formula, functional, remark, result
Sr0.7Nb0.3Po1.45/ML MoS2, ML-r2SCAN with hybrid band edges, a learned potential made the glass; this method failed a lab check, CBO (Sr0.7Nb0.3Po1.45 relative to MoS2) 1.66 eV
Ta0.7Si0.3O2.35/4H-SiC, ML-r2SCAN with hybrid band edges, a learned potential made the glass; this method failed a lab check, CBO (Ta0.7Si0.3O2.35 relative to 4H-SiC) 0.63 eV
amorphous Ge0.6Lu0.4O1.8 on Si, ML-r2SCAN with hybrid band edges, a learned potential made the glass; this method failed a lab check, CBO (Ge0.6Lu0.4O1.8 relative to Si) 0.77 eV
ZrxHf1−xO2 (x = 0.9)/ML MoTe2, ML-r2SCAN with hybrid band edges, a learned potential made the glass; this method failed a lab check, CBO (Zr0.9Hf0.1O2 relative to MoTe2) 1.34 eV
ZrxTi1−xO2 (x = 0.9)/GaP, ML-r2SCAN with hybrid band edges, a learned potential made the glass; this method failed a lab check, CBO (Zr0.9Ti0.1O2 relative to GaP) 0.77 eV
amorphous Ta0.7Si0.3O1.71N0.43 on Ge, ML-r2SCAN with hybrid band edges, a learned potential made the glass; this method failed a lab check, CBO (Ta0.7Si0.3O1.71N0.43 relative to Ge) 1.58 eV
Ge0.9Al0.1O1.95/GaN, ML-r2SCAN with hybrid band edges, a learned potential made the glass; this method failed a lab check, CBO (Ge0.9Al0.1O1.95 relative to GaN) 1.10 eV
amorphous Nd0.6Nb0.4O2.2 on 4H-SiC, ML-r2SCAN with hybrid band edges, a learned potential made the glass; this method failed a lab check; 4f levels left out, CBO (Nd0.6Nb0.4O2.2 relative to 4H-SiC) -0.05 eV
Y0.8Lu0.2O1.5/GaN, ML-r2SCAN with hybrid band edges, a learned potential made the glass; this method failed a lab check, CBO (Y0.8Lu0.2O1.5 relative to GaN) 1.32 eV
Si0.6Sc0.4O1.8/InSb, ML-r2SCAN with hybrid band edges, a learned potential made the glass; this method failed a lab check, CBO (Si0.6Sc0.4O1.8 relative to InSb) 4.17 eV
B0.8Nb0.2O1.7/GaN, ML-r2SCAN with hybrid band edges, a learned potential made the glass; this method failed a lab check, CBO (B0.8Nb0.2O1.7 relative to GaN) 2.03 eV
Al0.5P0.5O1.45N0.36/4H-SiC, ML-r2SCAN with hybrid band edges, a learned potential made the glass; this method failed a lab check, CBO (Al0.5P0.5O1.45N0.36 relative to 4H-SiC) 2.45 eV
NbLaO4/GaN, ML-r2SCAN with hybrid band edges, a learned potential made the glass; this method failed a lab check, CBO (NbLaO4 relative to GaN) 1.38 eV
Tm0.8Y0.2O1.5/ML MoS2, ML-r2SCAN with hybrid band edges, a learned potential made the glass; this method failed a lab check; 4f levels left out, CBO (Tm0.8Y0.2O1.5 relative to MoS2) 3.34 eV
Zr0.7Sc0.3O1.35N0.34/GaN, ML-r2SCAN with hybrid band edges, a learned potential made the glass; this method failed a lab check, CBO (Zr0.7Sc0.3O1.35N0.34 relative to GaN) 0.94 eV
B0.7La0.3O1.09N0.27/4H-SiC, ML-r2SCAN with hybrid band edges, a learned potential made the glass; this method failed a lab check, CBO (B0.7La0.3O1.09N0.27 relative to 4H-SiC) 1.81 eV
amorphous Lu0.9Ta0.1O0.97N0.42 on GaN, ML-r2SCAN with hybrid band edges, a learned potential made the glass; this method failed a lab check, CBO (Lu0.9Ta0.1O0.97N0.42 relative to GaN) 0.99 eV
B2Ti2O7/ML WSe2, ML-r2SCAN with hybrid band edges, a learned potential made the glass; this method failed a lab check, CBO (B2Ti2O7 relative to WSe2) 0.10 eV
amorphous Ta0.6Pt0.4O2.3 on GaN, ML-r2SCAN with hybrid band edges, a learned potential made the glass; this method failed a lab check, CBO (Ta0.6Pt0.4O2.3 relative to GaN) 1.03 eV
Ga0.6Pr0.4O0.91N0.39/GaN, ML-r2SCAN with hybrid band edges, a learned potential made the glass; this method failed a lab check; 4f levels left out, CBO (Ga0.6Pr0.4O0.91N0.39 relative to GaN) 0.72 eV
Nb2Zr2O9/GaN, ML-r2SCAN with hybrid band edges, a learned potential made the glass; this method failed a lab check, CBO (Nb2Zr2O9 relative to GaN) 0.92 eV
Be0.6Mg0.4O0.73N0.18/GaSb, ML-r2SCAN with hybrid band edges, a learned potential made the glass; this method failed a lab check, CBO (Be0.6Mg0.4O0.73N0.18 relative to GaSb) 2.46 eV
Sn0.8La0.2O1.9/ML WS2, ML-r2SCAN with hybrid band edges, a learned potential made the glass; this method failed a lab check, CBO (Sn0.8La0.2O1.9 relative to WS2) -0.88 eV
Ba0.9Co0.1O1.05/GaN, ML-r2SCAN with hybrid band edges, a learned potential made the glass; this method failed a lab check, CBO (Ba0.9Co0.1O1.05 relative to GaN) 0.78 eV